Estimated by a model fitted to DFT

ML-r²SCAN+rVV10 gives an YZn(111) (Pm-3m)/Sb(0001) (R-3m) stack a work of separation of 2.23 J/m2.
ML-r²SCAN+rVV10 gives a TiO2(101) (I4_1/amd)/TlF(001) (Pbcm) stack a work of separation of 0.6 J/m2.
ML-r²SCAN+rVV10 predicts that Cmcm ZrSi(010) on I-42m Cu2HgGeS4(110) (remark: this method failed a lab check: work of separation) has a work of separation of 1.5 J/m2.
ML-r²SCAN+rVV10 predicts that F-43m TaRuSb(100) on F-43m ZnTe(100) has a work of separation of 1.79 J/m2.
ML-r²SCAN+rVV10 gives Fd-3m NdMg2(111) on Pm-3m ZrRu(100) a work of separation of 3.62 J/m2.
ML-r²SCAN+rVV10 gives a BaMg2P2(0001) (P-3m1)/TaON(100) (P2_1/c) stack a work of separation of 1.03 J/m2.
ML-r²SCAN+rVV10 gives CoAl(110) on RuB2(210) (ruthenium diboride structure) (remark: this method has passed no lab check, and failed one on pairs that react) a work of separation of 3.7 J/m2.
ML-r²SCAN+rVV10 predicts that P42/mnm V8N(110) on P42/mnm MgH2(110) (remark: this method failed a lab check: work of separation) has a work of separation of 2.6 J/m2.
ML-r²SCAN+rVV10 predicts that the Cd(0001)/OsO2(101) (rutile structure) interface (remark: this method has passed no lab check, and failed one on pairs that react) has a work of separation of 1.16 J/m2.
ML-r²SCAN+rVV10 gives the Ir(111)/SiC(11−20) (4H structure) interface (remark: this method failed its lab check) a work of separation of 4.11 J/m2.
ML-r²SCAN+rVV10 gives an Ag(100) (Fm-3m)/SrCaSi(001) (Pnma) stack (remark: this method failed a lab check: work of separation) a work of separation of 1.4 J/m2.
ML-r²SCAN+rVV10 predicts that I4/mmm In(001) on Amm2 BaTiO3(100) (remark: this method failed a lab check: work of separation) has a work of separation of 0.7 J/m2.
ML-r²SCAN+rVV10 gives the W(110)/N-terminated Ta2N(0001) (ε-Fe2N structure) interface (remark: this method has passed no lab check, and failed one on pairs that react) a work of separation of 4.23 J/m2.
ML-r²SCAN+rVV10 gives a Ti(10-10) (P6_3/mmc)/KAlF4(001) (P4/mbm) stack (remark: this method failed a lab check: work of separation) a work of separation of 0.43 J/m2.
ML-r²SCAN+rVV10 predicts that a PdCoO2(01-12) (R-3m)/Ba2ZrS4(110) (I4/mmm) stack (remark: this method failed a lab check: work of separation) has a work of separation of 1.18 J/m2.
ML-r²SCAN+rVV10 gives a RuP2(001) (Pnnm)/KBr(110) (Fm-3m) stack a work of separation of 0.54 J/m2.
ML-r²SCAN+rVV10 predicts that a PdTe(0001) (P6_3/mmc)/ZrS3(001) (P2_1/m) stack (remark: this method failed a lab check: work of separation) has a work of separation of 0.63 J/m2.
ML-r²SCAN+rVV10 gives a Ni3Se2(01-12) (R32)/K2S3(100) (Cmc2_1) stack (remark: this method failed a lab check: work of separation) a work of separation of 1.03 J/m2.
ML-r²SCAN+rVV10 predicts that P63/mmc Ti2AlC(0001) on P63/mcm Sc5Si3(0001) has a work of separation of 3.63 J/m2.
ML-r²SCAN+rVV10 predicts that a K2Te(111) (Fm-3m)/GaAsO4(0001) (P3_121) stack has a work of separation of 1.08 J/m2.
ML-r²SCAN+rVV10 gives a MgF2(100) (P4_2/mnm)/PbCl2(101) (Pnma) stack a work of separation of 0.41 J/m2.
ML-r²SCAN+rVV10 gives a Cu3Au(110) (Pm-3m)/W(110) (Pm-3n) stack a work of separation of 4.72 J/m2.
ML-r²SCAN+rVV10 predicts that R-3 CaSnO3(0001) on P4/nmm BiOI(001) has a work of separation of 0.35 J/m2.
ML-r²SCAN+rVV10 gives P63/mmc Zn(0001) on R-3m NaLuS2(0001) (remark: this method failed a lab check: work of separation) a work of separation of 0.47 J/m2.
ML-r²SCAN+rVV10 predicts that a RuO2(110) (P4_2/mnm)/TcP3(100) (Pnma) stack (remark: this method failed a lab check: work of separation) has a work of separation of 1.91 J/m2.
ML-r²SCAN+rVV10 gives a VNi3(112) (I4/mmm)/Ni3P(110) (I-4) stack a work of separation of 3.96 J/m2.
ML-r²SCAN+rVV10 gives a Ca(100) (Fm-3m)/SrTe(100) (Fm-3m) stack (remark: this method failed a lab check: work of separation) a work of separation of 0.59 J/m2.
ML-r²SCAN+rVV10 predicts that Fm-3m LiH(100) on I-42d AgGaS2(101) has a work of separation of 0.7 J/m2.
ML-r²SCAN+rVV10 predicts that an AlF3(0001) (R-3c)/BeO2H2(101) (P2_12_12_1) stack has a work of separation of 1.16 J/m2.
ML-r²SCAN+rVV10 predicts that Cmcm CaPtO3(110) on R3m GeTe(11-20) has a work of separation of 1.72 J/m2.
ML-r²SCAN+rVV10 gives P63/mmc Er(0001) on R-3m Pt2Te3(0001) a work of separation of 2.26 J/m2.
ML-r²SCAN+rVV10 predicts that Fd-3m ZrW2(110) on Fm-3m KCl(110) (remark: this method failed a lab check: work of separation) has a work of separation of 0.76 J/m2.